Crystal, Space group, Method, Remark, Result
Ba8Sr8CrS7O40, Pnma, ML-r2SCAN, -, shear modulus 33.1 GPa
ThTi2O6, C2/c, ML-r2SCAN, -, valence-band hole effective mass 3.01 m0
non-crystalline SnGeSbTe (atomic ratio Sn:Ge:Sb:Te = 4:50:9:37), -, ML-r2SCAN+rVV10, a learned potential made the glass, elastic modulus 36.7 GPa
Mg3P2 (100)/CaTiO3 (010) interface, -, ML-r2SCAN+rVV10, this method failed a lab check, separation work 1.29 J m-2